Machine-learning estimates, not calculations

monoclinic HfO2, Mg substituting for Hf and one Te atom in place of a host O atom side by side by ML-HSE06 -> stabilization energy of the pair in Mg_Hf(0) + Te_O(+2) → Mg_Hf–Te_O(+2) 4.32 eV
Ir (Fm-3m), O on Ir moving with a neighbouring V_Ir, fcc by estimated r2SCAN -> migration energy 1.61 eV
bulk hexagonal BN, nearest-neighbor pair of substitutional oxygen on the nitrogen sublattice and a gallium atom occupying a nitrogen site by ML-predicted HSE06 -> equilibrium binding energy at the conduction band's bottom 1.71 eV
wurtzite GaN, one Hf atom in place of a host Ga atom paired with one Ca atom in place of a host Ga atom at nearest-neighbour distance by surrogate HSE06 -> energy lowering upon pairing, Ca_Ga(-1) + Hf_Ga(+1) → Ca_Ga–Hf_Ga(0) 0.57 eV
wurtzite AlN, Sn on Al's site next to interstitial C by surrogate HSE06 -> charge-neutral pair binding energy 2.15 eV
2H-MoS2 (P63/mmc), rhenium substituting for molybdenum paired with scandium substituting for molybdenum by ML-HSE06 -> complex binding energy with E_F at the valence band's top 0.48 eV
HfZrO4 (Pc), Sc on Hf's site next to a vacancy of Zr, an ordered alloy by ML-HSE06 (remark: shallow levels aren't counted) -> 0/-1 thermodynamic level below the CBM 4.47 eV
zinc-blende InP (F-43m), nearest-neighbour pair of Cd occupying one In site and the As_In substitutional defect by ML-predicted HSE06 -> binding energy (attraction positive) for As_In(+2) + Cd_In(-1) → As_In–Cd_In(+1) 0.65 eV
zinc-blende ZnS, Te_S-H_i complex by estimated HSE06 -> stabilization energy of the pair in Te_S(0) + H_i(-1) → Te_S–H_i(-1) 0.27 eV
α-Al2O3, Zn on Al's site next to interstitial Mn by surrogate HSE06 (remark: shallow levels aren't counted) -> ε(+3/+2) above the valence band maximum 0.9 eV
c-In2O3, nearest-neighbor pair of a Na atom at an interstitial site and a Fe_In substitution by estimated HSE06 -> equilibrium binding energy at mid-gap 0.13 eV
4H-SiC, substitutional gallium on the silicon sublattice beside silver replacing a silicon atom by ML-predicted HSE06 (remark: shallow levels aren't counted) -> E_C − ε(0/-1) 2.56 eV
zinc-blende GaAs, Ge on Ga's site next to W on Ga's site by ML-estimated HSE06 (remark: shallow levels aren't counted) -> thermodynamic +2/+1 level above the valence band 0.76 eV
CaF2, Sn in interstitial configuration in charge state +4, fluorite-type by surrogate HSE06 -> migration enthalpy 2.79 eV
zinc-blende CdTe (F-43m), Ag on the Cd sublattice in the first coordination shell of an interstitial Li atom by ML-predicted HSE06 -> binding energy of the complex formed via Ag_Cd(-1) + Li_i(+1) → Ag_Cd–Li_i(0) 0.46 eV
rutile SnO2, Mn_Sn-Si_Sn complex by ML-predicted HSE06 -> binding energy evaluated at mid-gap 0.21 eV
zinc-blende ZnSe (F-43m), substitutional Hf on the Zn site with Ti substituting for Zn as its nearest neighbour by estimated HSE06 -> neutral binding energy -0.03 eV
diamond, 1NN complex of the N interstitial with the Sr-on-C substitution by surrogate HSE06 -> binding energy (positive if they attract) (Sr_C(0) + N_i(0) → Sr_C–N_i(0)) 3.71 eV
hafnon, HfSiO4, Ag on Hf's site next to Ba on Si's site by ML-estimated HSE06 -> binding energy (positive if they attract) (Fermi level at mid-gap) -0.95 eV
α-quartz SiO2, carbon replacing an oxygen atom paired with cadmium in place of one silicon atom by ML-predicted HSE06 (remark: shallow levels aren't counted) -> ε(-2/-3) − E_V 6.58 eV
anatase TiO2, Be on Ti's site next to Na on Ti's site by estimated HSE06 -> binding energy (positive if they attract) (Fermi level at the host's own trapped hole's level) 0.64 eV
Si2N2O, Al on interstitial sites, q = -1, orthorhombic by ML-predicted r2SCAN -> energy barrier for diffusion (excluding formation) 1.43 eV
β-Si3N4 (P63/m), P on Si's site next to interstitial vanadium (V, which isn't a vacancy) by surrogate HSE06 -> Eb (isolated defects minus complex) for EF at the CBM 1.45 eV
cubic Y2O3 (Ia-3), first-neighbour pair formed by Ti substituting for Y and Lu substituting for Y by ML-HSE06 -> binding energy (attraction positive) for Lu_Y(0) + Ti_Y(-1) → Lu_Y–Ti_Y(-1) 0.1 eV
tetragonal ZrO2, +1 state of the Bi interstitial by estimated r2SCAN -> energy barrier for diffusion (excluding formation) 1.28 eV
diamond-cubic Ge (Fd-3m), P substituting for Ge next to a Ge atom at an interstitial site by estimated HSE06 (remark: shallow levels aren't counted) -> ε(+1/0) above the valence band maximum 0.61 eV
crystalline InGaZnO4, with Ga and Zn ordered in rows, Y on the In site paired with Zn substituting for In by surrogate HSE06 -> fixed-charge binding energy for Y_In(0) + Zn_In(0) → Y_In–Zn_In(0) 0.13 eV
hexagonal La2O3, W at a site normally held by La directly beside S on the O sublattice by estimated HSE06 (remark: shallow levels aren't counted) -> +7/+5 thermodynamic level (from VBM) 1 eV
C-type Sc2O3, Mn_i interstitial beside Zr substituting for Sc by surrogate HSE06 (remark: shallow levels aren't counted) -> position of the +4/+3 level above the VBM 1.6 eV
β-Ga2O3, Ca substituting for Ga and an extra F atom between lattice sites on neighbouring sites by surrogate HSE06 -> binding energy of the neutral pair 1.14 eV
quartz-type GeO2, one S atom in place of a host O atom as a nearest neighbour of a single F interstitial by estimated HSE06 -> binding energy (positive if they attract) (S_O(+2) + F_i(+1) → S_O–F_i(+3)) 2.37 eV
zinc-blende GaSb, nearest-neighbor pair of a Sb interstitial and a Mn_i interstitial by ML-estimated HSE06 -> binding energy of the 0 complex 0.84 eV